Estimates only: a machine-learned model predicted what each named method would give, and no value below is a calculation or measurement. Some random noise has been added.

We report the surrogate HSE06 binding energy for neutral defects (energy cost of separating the pair) for the Al_Ge–In_Ge center in diamond-cubic Ge (#227) as 0.17 eV.
Note on the Mn_i defect placed at the Au (fcc)-on-Si(001) interface (remark: an idealized interface): segregation energy (negative when the best interface site is more stable than a site inside the semiconductor) with surrogate r2SCAN is about -1.0 eV.
The entry for interstitial C next to vanadium on the Si site in zircon-type ZrSiO4 records the surrogate HSE06 binding energy (positive if they attract) (between neutral defects) as about 4.0 eV.
We consider substitutional H on the Sb site adjacent to substitutional Ni on the Ga site in gallium antimonide-I, for which the surrogate HSE06 pair binding energy (positive = bound) for neutral pair from neutral constituents is about 0.16 eV.
Modelling Y_La-Nb_Al in rhombohedral perovskite lanthanum aluminate with surrogate HSE06, one finds that the pairing energy (neutral defects, positive = bound) is 0.5 eV.
As for the ruthenium–ruthenium complex (RuGe–RuGe) in zinc-blende SiGe (an ordered alloy), the E_bind (isolated defects minus complex) for neutral defects with surrogate HSE06 comes out at 0.26 eV.
Going by surrogate HSE06, the pair binding energy (isolated defects minus complex) for neutral pair from neutral constituents for interstitial vanadium paired with an O vacancy in monoclinic Ga2O3 should be about 1.9 eV.
In the case of Hf on Si's site next to interstitial Cu in zinc-blende SiGe (F-43m, an ordered alloy), the binding energy Eb (neutral defects, > 0 is attractive) from surrogate HSE06 is about 1.9 eV.
The surrogate HSE06 capture energy (drop in energy on adding one neutral interstitial to the neutral cluster) for a single B interstitial added to a cluster of four Bi substituted next to a vacancy in Si is 1.99 eV.
Surrogate r2SCAN best-site segregation energy for Se substituting for Si at the Ta2Co/Si(111) interface (remark: an idealized interface): -1.9 eV.
The short answer is that the surrogate HSE06 total binding energy (fully separated minus clustered, neutral charge states throughout) for the vacancy-dopant cluster BSiV in germanium is 0.0 eV.
Q: What is the surrogate r2SCAN bulk-to-interface transfer energy (dopant energy at the best interface site minus that in the semiconductor) for the As-on-Ge substitution where PtGe2 meets Ge(111) (remark: an idealized interface)? A: -1.2 eV.
According to surrogate HSE06, the association energy (neutral pair from neutral constituents, isolated defects minus complex) for a defect pair of a bismuth atom occupying a cerium lattice site and a cobalt atom occupying a cerium lattice site in fluorite ceric oxide equals about 0.3 eV.
Modelling the V(110)/MgAl2O4(001) (spinel type) junction incorporating B at a coverage of 0.68 ML (remark: not checked against measurements) with surrogate r2SCAN, one finds that the work of separation (relaxed separated slabs minus the joined interface, per unit area, with the impurity on its preferred side) is 0.2 J/m2.
